{"formula": "Sm3SiAgTe7S2", "sg": "I4mm, tetragonal", "xc": "ML-r2SCAN", "bulk modulus [GPa]": 47}
{"formula": "Mg5Mo6Ir3Pd6", "sg": "C2/m", "xc": "ML-r2SCAN", "bulk modulus [GPa]": 175}
{"formula": "Sm3FeO6", "sg": "Cmc21, orthorhombic", "xc": "ML-r²SCAN+U", "bulk modulus [GPa]": 142}
{"formula": "Ag5F8", "sg": "C2/m, monoclinic", "xc": "ML-r²SCAN+rVV10", "bulk modulus [GPa]": 51}
{"formula": "SbGaGe7O18", "sg": "P42nm, tetragonal", "xc": "ML-r2SCAN", "bulk modulus [GPa]": 245}
{"formula": "CsNdZnTe3", "sg": "Cmcm", "xc": "ML-r²SCAN+rVV10", "bulk modulus [GPa]": 21}
{"formula": "Cu2Ag3In4", "sg": "C2/m, monoclinic", "xc": "ML-r2SCAN", "bulk modulus [GPa]": 80}
{"formula": "HgCdZn2S4", "sg": "I-42m, tetragonal", "xc": "ML-r2SCAN", "bulk modulus [GPa]": 68}
{"formula": "Ti3Nb2B6", "sg": "Cmmm, orthorhombic", "xc": "ML-r2SCAN", "bulk modulus [GPa]": 247}
{"formula": "Nd3Pt7Sb4", "sg": "C2/m, monoclinic", "xc": "ML-r2SCAN", "bulk modulus [GPa]": 130}
{"formula": "NaLa2PS2", "sg": "P-3m1, trigonal", "xc": "ML-r2SCAN", "bulk modulus [GPa]": 54}
{"formula": "Mg2InSbN4", "sg": "I-4", "xc": "ML-r2SCAN", "bulk modulus [GPa]": 132}
{"formula": "ScCu2In", "sg": "P63/mmc", "xc": "ML-r2SCAN", "bulk modulus [GPa]": 103}
{"formula": "CaMgRh2Ge2", "sg": "I4/mmm, tetragonal", "xc": "ML-r2SCAN", "bulk modulus [GPa]": 91}
{"formula": "Ca2Pt2InFe3", "sg": "Cm, monoclinic", "xc": "ML-r2SCAN", "bulk modulus [GPa]": 82}
{"formula": "Al7CoSn2Sb9", "sg": "Pca21", "xc": "ML-r²SCAN+rVV10", "bulk modulus [GPa]": 54}